Within ML-r2SCAN+rVV10, the P4/mbm Hf3Ge2(100)/Pnma Sb2S3(100) interface (remark: this method failed a lab check) is found to have a work of interfacial separation of 2.74 J/m2. Within ML-r2SCAN+U, Sr6Y7Mn4Cu6Ni3O31 (Cm, No. 8) (remark: without LO-TO splitting) is found to have a highest Γ-point phonon frequency of 684 cm-1. amorphous Ta2O5-TiO2-BaO (37.9 mol% Ta2O5 and 6.9 mol% BaO, balance TiO2) was studied in ML-r2SCAN+rVV10 (remark: a learned potential made the glass), where its formation energy relative to the pure elements equals -3.16 eV/atom. Fm-3m LiH(100) on P4_2/mmc PtS(101) was studied in ML-r2SCAN+rVV10 with HSE06 band edges, where its valence-band edge of LiH above that of PtS equals -1.11 eV. the Tl(0001)/1L Bi2Se3 junction was studied in ML-r2SCAN+rVV10 with HSE06 band edges (remark: this method failed a lab check), where its n-SBH equals -0.89 eV. Within ML-r2SCAN with HSE06 band edges, N(O) in AlGeO3 (P-31m, No. 162) (in the growth that favours it most) (remark: further charges may be stable) is found to have an energy of defect formation with the Fermi level at the gap centre of 3.09 eV. amorphous Al2O3-SiO2-La2O3 (33.1 mol% Al2O3 and 10.8 mol% La2O3, balance SiO2) was studied in ML-DFT-HSE06 (remark: a learned potential made the glass), where its estimated electronic gap counting tail states equals 5.57 eV. the Cu(111)/In2O3(110) (bixbyite structure) interface was studied in ML-r2SCAN+rVV10 (remark: this method failed a lab check), where its work of separation (WoS) equals 1.58 J/m2. Within ML-DFT-r2SCAN, Y7Pt2S2 (Imm2, No. 44) is found to have a G-modulus of 34.9 GPa. Within an ML model of a dielectric-dependent hybrid + spin-orbit coupling, KNbO3/NaNb0.75Sb0.25O3 on BaTiO3(001) (remark: this method failed a lab check) is found to have a valence-band edge of KNbO3 above that of NaNb0.75Sb0.25O3 of 0.18 eV. Within ML-r2SCAN+rVV10, Ge2Se5 (C222_1, No. 20) is found to have an effective mass of holes of 1.77 mₑ. Within ML-r2SCAN with HSE06 band edges, Ca(i) in Ca3CrO6 (R-3, No. 148) (in the growth that favours it most) (remark: further charges may be stable) is found to have an energy of defect formation with the Fermi level at the gap centre of 0.91 eV. Within ML-r2SCAN+rVV10 with HSE06 band edges, R-3 CrBr3(0001) on Fm-3m Cs2GeF6(111) is found to have a valence-band edge of CrBr3 above that of Cs2GeF6 of 2.36 eV. Within ML-DFT-r2SCAN, amorphous Sb91Ta9 oxynitride with 36% N (remark: a learned potential made the glass) is found to have an estimated electronic gap counting tail states of 1.96 eV. Within ML-DFT-r2SCAN, Ge2FeSiS4 (Pc) (remark: without LO-TO splitting) is found to have a highest Γ-point phonon frequency of 494 cm-1. an Al0.6875Ga0.3125As/In0.1875Ga0.8125As heterostructure on AlAs(110) was studied in ML-HSE06 + spin-orbit coupling (remark: this method failed a lab check), where its conduction-band edge of In0.1875Ga0.8125As above that of Al0.6875Ga0.3125As equals -0.45 eV. Ga2HfO5 (Cmc21) was studied in ML-r2SCANh (remark: without LO-TO splitting), where its highest Γ-point phonon frequency equals 842 cm-1. Within ML-DFT-r2SCAN, crystalline HfMoC2 on amorphous HfO2 (remark: a learned potential made the glass; this method failed a lab check) is found to have an eWF of 4.15 eV. Fr3Li2Y3Te7 (P2_1/m, No. 11) was studied in ML-DFT-r2SCAN, where its estimated band-gap energy equals 1.60 eV. Within ML-DFT-r2SCAN, CaRh2Ge2 (I4/mmm, No. 139) is found to have a direction-averaged coefficient of linear thermal expansion (CLTE) at 300 K of 10.6 ×10⁻⁶ K⁻¹. RaSnTe2 (P21/c) (at 300 K) was studied in ML-r2SCAN+rVV10, where its κ_lat without phonon-isotope scattering equals 0.59 W/(m K). EuSbTe (P2_1/c, No. 14) was studied in ML-DFT-r2SCAN, where its G-modulus equals 24.0 GPa. Y5Sc5BiSbSe4S4 (P-62m, No. 189) was studied in ML-DFT-HSE06, where its estimated band-gap energy equals 0.00 eV. Ba2NpSe4 (100) (Pbam, No. 55) was studied in ML-DFT-r2SCAN, where its γ_surf equals 0.50 J/m2. Within ML-DFT-r2SCAN, MnFeNi2Te2As3 (Pmn2_1, No. 31) is found to have an intrinsic resistivity at 300 K of 60 micro-ohm cm. Gd3Bi2B10O20F5 (P21/c) was studied in ML-PBEsol+U, where its static dielectric constant equals 10.7. Neutral V(O) in MgMnSi2O6 (C2/c, No. 15) (O-rich) was studied in ML-r2SCAN+U, where its formation enthalpy equals 5.97 eV. Within ML-r2SCAN+rVV10, the Cmc2_1 Bi2GeO5(100)/P6_3/mmc MoS2(0001) interface (remark: this method failed a lab check) is found to have a work of interfacial separation of 0.31 J/m2. Cd(0001) on YAlO3(001) (orthorhombic perovskite structure) was studied in ML-r2SCAN+rVV10 with HSE06 band edges, where its n-SBH equals 3.31 eV. NaAu2Ge (101) (Pnma, No. 62) was studied in ML-DFT-r2SCAN, where its electron work function equals 3.46 eV. Within ML-DFT-HSE06, RbTbCdTe3 (100) (Cmcm, No. 63) (from the bulk band edges) (remark: 4f levels left out) is found to have an ionisation energy of 4.91 eV. Within ML-r2SCAN with HSE06 band edges, F(O) in CaSO4·H2O (C2/c, No. 15) (in the growth that favours it most) (remark: further charges may be stable) is found to have an energy of defect formation with the Fermi level at the gap centre of 1.67 eV.